Surrogate-model predictions for known or invented materials

We ran ML-r²SCAN, from the Fermi surface on V4Si [P-1, #2] and found that its mean plasma frequency is 2.30 eV.

When Rh2Ni4Ga3 [P-3m1] is calculated with ML-DFT-r2SCAN, the ħω_p is 3.72 eV.

When Ho3Ag3Ga8 [Immm] is calculated with ML-DFT-r2SCAN, the ħω_p is 2.99 eV.

We ran ML-DFT-r2SCAN on KHf6Si7Pd4 [C2/m] and found that its ħω_p is 2.38 eV.

We ran ML-DFT-r2SCAN on Hf6Sc8Si9 [I4/mcm, #140] and found that its Drude plasma frequency calculated with r2SCAN is 1.72 eV.

When Sr3EuNi12 [I4/mmm] is calculated with ML-DFT-r2SCAN, the ħω_p is 2.51 eV.

We ran ML-r²SCAN, from the Fermi surface on MgNiSi [P4/nmm, #129] and found that its mean plasma frequency is 6.01 eV.

When La6C2Te3S [P4/mmm, #123] is calculated with ML-r²SCAN+rVV10, the ħω_p is 2.83 eV.

When Sr2Ag5In3 [Ibam, #72] is calculated with ML-DFT-r2SCAN, the ħω_p is 3.89 eV.

When W3Mo4Mn [Im-3m, #229] is calculated with ML-DFT-r2SCAN, the ħω_p is 5.29 eV.

When Ti5Fe3 [P4/mmm, #123] is calculated with ML-DFT-r2SCAN, the ħω_p is 3.42 eV.

When Ti8FeCuNi6 [R-3m] is calculated with ML-DFT-r2SCAN, the ħω_p is 3.07 eV.

We ran ML-DFT-r2SCAN on BaNi2Ga9 [P6/mmm, #191] and found that its Drude plasma frequency calculated with r2SCAN is 4.40 eV.

When Ti5Nb2Mo2 [C2/m] is calculated with ML-DFT-r2SCAN, the ħω_p is 3.18 eV.

When Zr3Ag3Cl2F7 [Cccm, #66] is calculated with ML-DFT-r2SCAN, the ħω_p is 2.30 eV.

When Au8Ag [I4/mmm, #139] is calculated with ML-DFT-r2SCAN, the ħω_p is 8.02 eV.

We ran ML-DFT-r2SCAN on NbCuPt2 [P4/mmm, #123] and found that its ħω_p is 5.96 eV.

We ran ML-DFT-r2SCAN on Nb2Mn3Fe [R-3m] and found that its ħω_p is 2.29 eV.

We ran ML-DFT-r2SCAN on Ti3Ru2S [P4/mmm, #123] and found that its ħω_p is 3.30 eV.

When TaTiPd4Au2 [P4/mmm, #123] is calculated with ML-DFT-r2SCAN, the ħω_p is 3.62 eV.

When Ta3Si [Cmcm, #63] is calculated with ML-DFT-r2SCAN, the ħω_p is 3.11 eV.

We ran ML-DFT-r2SCAN on RaY12Ir2Pd10 [P4/mmm] and found that its ħω_p is 4.44 eV.

We ran ML-r²SCAN, from the Fermi surface on SrPd3P [P4mm, #99] and found that its mean plasma frequency is 3.93 eV.

When Y11Mg9Co4 [Cmmm] is calculated with ML-DFT-r2SCAN, the ħω_p is 1.98 eV.

When Ru3ZnHf3 [C2/m, #12] is calculated with ML-DFT-r2SCAN, the ħω_p is 2.94 eV.

We ran ML-DFT-r2SCAN on Sc5AuGa4 [P4/mmm, #123] and found that its ħω_p is 3.28 eV.

We ran ML-DFT-r2SCAN on Sr2In3 [Cmce, #64] and found that its ħω_p is 2.97 eV.

When Ti4Ni9Sn2Sb3 [P4/mmm, #123] is calculated with ML-DFT-r2SCAN, the ħω_p is 2.70 eV.

When SrYSi [Cmcm, #63] is calculated with ML-DFT-r2SCAN, the ħω_p is 2.05 eV.

When CaScTe2 [P4/mmm, #123] is calculated with ML-DFT-r2SCAN, the ħω_p is 3.64 eV.

We ran ML-DFT-r2SCAN on Mg8MnZn4RuPt2 [P-3m1, #164] and found that its ħω_p is 4.33 eV.

When AgCo5S8 [F-43m, #216] is calculated with ML-DFT-r2SCAN, the ħω_p is 1.60 eV.